# Values estimated by a neural network (not calculations)

We ran ML-HSE06 + spin-orbit coupling on the junction between Ga₀.₀₆₂₅Al₀.₉₃₇₅As and Ga₀.₃₇₅Al₀.₆₂₅As, strained to InAs₀.₆₈₇₅P₀.₃₁₂₅ (001) (remark: this method failed a lab check) and found that its valence-band offset (Al₀.₉₃₇₅Ga₀.₀₆₂₅As minus Al₀.₆₂₅Ga₀.₃₇₅As) is -0.2 eV.

When the (101̄2) surface of indium bismuth telluride (In₂BiTe) (P3̄m1) is calculated with ML-r²SCAN, the surface energy γ is 0.3 J/m2.

When amorphous La43Si41Al16 oxide is calculated with an ML model of a learned potential, the mass density is 4.3 g/cm³.

When BaSn(AsO₄)₂ (C2/m) is calculated with ML-r2SCAN+U and HSE06, the static dielectric constant ε0 is 10.

When the GaN(0001̄)–RuSb interface is calculated with ML-r2SCAN with HSE06 band edges (remark: this method failed a lab check), the n-type Schottky barrier height is 1.7 eV.

We ran ML-r²SCAN on the (0 0 1) surface of manganese indium iodide (MnIn₂I₄) (P4₂/mbc) and found that its ionization energy is 5.4 eV.

When lead platinum bromide (PbPt₂Br₆) (Pnnm) is calculated with ML-r2SCAN+U, the formation energy per atom is -0.6 eV per atom.

When Li₃La₂Ga₃BiAu₄ (P1̄) is calculated with ML-r²SCAN, the estimated VBM–CBM gap is 0.0 eV.

When the (111) surface of LaAg2Sb2 (Cmcm) is calculated with ML-r2SCAN+rVV10, the surface energy γ is 1.0 J/m2.

When MnGa₂Br₂F₄ (P31m) is calculated with ML-r2SCAN+rVV10 and HSE06, the static dielectric constant ε0 is 7.

We ran ML-r2SCAN+rVV10 on the Zn₂GaSbN₄(1 0 2) surface (I4̄) and found that its ionization energy is 5.5 eV.

When the a-ZrO₂–crystalline VYN₂ interface, interfacial oxygen 4.5 nm⁻² is calculated with ML-r²SCAN (remark: a learned potential made the glass; this method failed a lab check), the EWF is 4.2 eV.

We ran ML-r²SCAN on the (1 0 1) surface of zinc gallium titanium nitride (ZnGaTiN₃) (P2₁) and found that its ionization energy is 5.5 eV.

We ran ML-r²SCAN on Ba2PtNi3Sn4 (P-4m2) and found that its ħω_p is 4.0 eV.

When amorphous Al79Ge14Zr7 oxide is calculated with ML-r2SCAN+rVV10 (remark: a learned potential made the glass), the E-modulus is 149 GPa.

When a dilute Sr solute in Pt (Fm-3m) is calculated with ML-r²SCAN, the solution energy referenced to the solute's elemental chemical potential is -0.4 eV.

When amorphous Nb43Ge32Si25 oxide is calculated with ML-r²SCAN (remark: a learned potential made the glass), the static relative permittivity εr is 9.

We ran ML-r²SCAN on YCo₂PdPt₁₄W₄ (Amm2) and found that its formation energy per atom is -0.4 eV per atom.

When Ba(IO₃)₂ (Fdd2) is calculated with ML-r2SCAN+rVV10, the formation energy per atom is -1.2 eV per atom.

When ML BiOI supported on ZrSiTe is calculated with ML-r2SCAN+rVV10, the unrelaxed W_sep is 0.2 J/m2.

We ran ML-r²SCAN on tantalum vanadium gallium oxide (TaVGa₂O₈) (C2/c) and found that its clamped-ion permittivity ε∞ computed with the r2SCAN functional is 5.6.

When a-As₃₃Sb₇La₆₀ is calculated with ML-r2SCAN+rVV10 (remark: a learned potential made the glass), the energy of formation from the elements is -1.2 eV per atom.

We ran ML-r2SCAN+U on MnNb₂SnPd₂O₁₁ (P3̄m1) and found that its hole effective mass mp* is 4 m₀.

We ran ML-r²SCAN on platinum germanide (Pt₅Ge) (C2/m) and found that its elastic shear modulus is 48 GPa.